Surrogate-model predictions for real and hypothetical materials

[ML-r²SCAN] tetragonal Al₄Zn₈CrSi₃W₂ (I4₁/amd, tetragonal): formation enthalpy = 0.0 eV per atom
[ML-r²SCAN] V in W at 700 K: grain boundary segregation free energy = -0.2 eV
[ML-r²SCAN] amorphous Ga₀.₄₉Ge₀.₂₆Si₀.₁₈Zn₀.₀₇O₁.₆₉ (remark: a learned potential made the glass): static dielectric constant = 9
[ML-r²SCAN] amorphous Cu₀.₇₄Zr₀.₁₈P₀.₀₈ (remark: a learned potential made the glass; the modulus is about 15% above a fully relaxed glass's): Young's modulus (Y) = 98 GPa
[ML-r²SCAN] triclinic Sr₃Ga₄O₉ (001) (P1̄, triclinic): surface formation energy = 1.0 J m-2
[ML-r2SCAN with HSE06 band edges] MoNi3 on Ga2AsSb(110) (remark: this method failed a lab check): barrier height Φ_Bn = 0.1 eV
[ML-HSE06 with spin–orbit coupling] interface of Ge with SiGe (Ge fraction 0.5), (001) orientation, at the in-plane lattice constant of AlAs₀.₆₈₇₅Sb₀.₃₁₂₅ (remark: this method failed a lab check): ΔE_c (Si₀.₅Ge₀.₅ relative to Ge) = -0.2 eV
[ML-r²SCAN] cubic Ac₃PbC (Pm3̄m, cubic) (remark: without LO-TO splitting): maximum zone-center phonon frequency (no LO-TO splitting) = 233 1/cm